Surrogate-model predictions

P-6m2 WC(10-10) on I41md TaAs(001) by ML-predicted r2SCAN+rVV10 => work of interfacial separation 5.11 J/m^2
scheelite calcium tungstate (101) covered by hexagonal tungsten diboride (0001) by ML-predicted r2SCAN+rVV10 (remark: this method failed a lab check: work of separation) => work of interfacial separation 1.22 J/m^2
rhombohedral Ca₂PI(101̄4) covered by cubic tantalum nitride (100) by ML-predicted r2SCAN+rVV10 (remark: this method failed a lab check: work of separation) => work of interfacial separation 0.76 J/m^2
cubic ZrMo₂(110) covered by tetragonal ditungsten boride (101) by ML-predicted r2SCAN+rVV10 => work of interfacial separation 6.36 J/m^2
Al3Sc(111) on B-ended MoB2(0001) (rhombohedral MoB2 structure) by ML-predicted r2SCAN+rVV10 (remark: this method has passed no lab check, and failed one on pairs that react) => work of separation (WoS) 3.02 J/m^2
tetragonal boron arsenate (100) covered by δ-NbN(100) by ML-predicted r2SCAN+rVV10 (remark: this method failed a lab check: work of separation) => work of interfacial separation 1.07 J/m^2
Cmc21 WP2(021) on Pnma Ru2Si(100) by ML-predicted r2SCAN+rVV10 => work of interfacial separation 4.55 J/m^2
cubic gallium phosphide (110) covered by orthorhombic potassium peroxide (110) by ML-predicted r2SCAN+rVV10 => work of interfacial separation 0.68 J/m^2
P63/mmc Tm(10-11) on Cmcm ScGe(111) by ML-predicted r2SCAN+rVV10 => work of interfacial separation 2.39 J/m^2
orthorhombic Pd₃S(111) covered by body-centered tetragonal indium(001) by ML-predicted r2SCAN+rVV10 => work of interfacial separation 2.86 J/m^2
cubic cadmium selenide (100) covered by hexagonal niobium nitride (101̄0) by ML-predicted r2SCAN+rVV10 (remark: this method failed a lab check: work of separation) => work of interfacial separation 0.47 J/m^2
Im-3m Nb(111) on Fm-3m Co2FeSi(100) by ML-predicted r2SCAN+rVV10 => work of interfacial separation 5.02 J/m^2
perovskite calcium stannate (010) covered by β′-NbRu(101) by ML-predicted r2SCAN+rVV10 (remark: this method failed a lab check: work of separation) => work of interfacial separation 3.35 J/m^2
Fm-3m Au(110) on Cmcm CsCuO(110) by ML-predicted r2SCAN+rVV10 (remark: this method failed a lab check: work of separation) => work of interfacial separation 0.53 J/m^2
cubic gallium phosphide (110) covered by 1T-PtTe₂(0001) by ML-predicted r2SCAN+rVV10 (remark: this method failed a lab check: work of separation) => work of interfacial separation 0.34 J/m^2
interface between antimony(0001) and iridium oxide (100) by ML-predicted r2SCAN+rVV10 (remark: this method has passed no lab check, and failed one on pairs that react) => work of separation (WoS) 1.33 J/m^2